Ga2Se3 in Cc, Hg on Ga's site | an ML model of the study of a defect (r2SCAN, against HSE06's band edges) (remark: further charges may be stable) | defect's formation energy in mid-gap, under the growth that favours it 0.37 eV
orthorhombic Mg2W in Cmme, (001)-oriented surface | ML-r²SCAN | surface energy 0.75 J/m²
SrP5 in Pnma | ML-r²SCAN | mean linear thermal expansion at 300 K 13.2 ppm/K
a-ZrO2–largely disordered Sc3Ni interface | ML-r²SCAN (remark: a learned potential made the glass) | unrelaxed work of separation 4.98 J/m²
hexagonal Ga in P63/mmc, isolated Mo solute atom | ML-r²SCAN | heat of solution from its element 0.50 eV
monoclinic Ga32O47S in C2 | ML-B3LYP | predicted band gap 3.77 eV
tetragonal KCuAl2Te4 in I-4 | ML-r2SCAN+rVV10 | mean lattice thermal conductivity with one isotope of each element at 300 K by the Boltzmann equation in r2SCAN 0.92 W/(m K)
zinc selenide (001) with a tungsten carbide overlayer | ML-r²SCAN | interface energy 2.60 J/m²
amorphous Sn40In33Ga27 oxide | ML-r2SCAN+rVV10 (remark: a learned potential made the glass) | Young's modulus 120 GPa
interface between CuZn(110) and barium sulfate (001) | ML-r2SCAN+rVV10 with HSE06 band edges | electron barrier 4.19 eV
β-(Al0.375Ga0.625)2O3/β-(Al0.75In0.25)2O3, pseudomorphic on β-Ga2O3(−201) | an ML model of a dielectric-dependent hybrid+SOC (remark: this method failed a lab check) | electron barrier from the first layer into the second 0.43 eV
trigonal Tl3CaBa2F9 in P-3m1 | ML-r2SCAN+U | mean electron effective mass 0.70 electron masses
monoclinic RbZn2In3Ag2Te8 in C2, point defect Vac_Te^0, Te-rich growth conditions | ML-r²SCAN | formation energy 1.76 eV
orthorhombic BaCaGeAu in Imm2 | ML-r2SCAN+rVV10 | bulk modulus 40.4 GPa
hexagonal ErNi4B in P6/mmm | ML-r²SCAN | resistivity at 300 K 17.7 μΩ cm
MgP4O11 in P21/c | ML-PBE0 (remark: without LO-TO splitting) | highest zone-center phonon frequency 1419 cm⁻¹
monoclinic Ho4Ru7As6 in C2/m | ML-r²SCAN | resistivity at 300 K 111 μΩ cm
titanium diselenide (0001) (P-3m1) contact on KErTe2(0001) (R-3m) | ML-r2SCAN+rVV10 with HSE06 band edges (remark: this method failed a lab check; 4f levels left out) | electron barrier 1.96 eV
GeSn (Sn content 6.25%)/InGaP (In content 56.25%), pseudomorphic on GaAs(001) | ML-HSE06+SOC (remark: this method failed a lab check) | electron barrier from the first layer into the second 0.21 eV
triclinic BaSr2P3F21 in P-1, (010)-oriented surface | ML-r2SCAN+rVV10 | surface energy 0.29 J/m²
Ta3Si4 in P63/mmc, (11-21) surface | ML-GGA-PBEsol | work function 4.45 eV
hexagonal Y(ClO4)3 in P63/m, (20-21)-oriented surface | ML-r²SCAN | ionization potential 8.63 eV
rhombohedral Ba3SrY2Sb2O12 in R3, point defect Vac_O^0, O-rich growth conditions | ML-r²SCAN | formation energy 4.70 eV
Ag3Sn on BeTe(110) | ML-r2SCAN with HSE06 band edges (remark: this method failed a lab check) | electron barrier 1.87 eV